Estimates, from a fitted model

ML-estimated Debye temperature [K]:
ZrP1.83S0.17 = 490
Ga8IrLu2 = 280
LaRh5 = 320
Tb3Co5O12 = 510
Bi3Zr5P = 250
monoclinic Cr2V0.97Gd0.03Se4 (No. 12) = 270
Mn2ZrGe2 = 410
NbBiNi2 = 190
Pd6Sn3Be26Hf3Ce2 = 460
CsEuGeS4 = 180
Ag8Mn6Eu5As10 = 200
CrSb0.7As0.3 = 340
orthorhombic TmAs2 (No. 62) = 280
MnLa2Si2 = 280
orthorhombic Ni2O (No. 60) = 400
TbCu2Sn2 = 260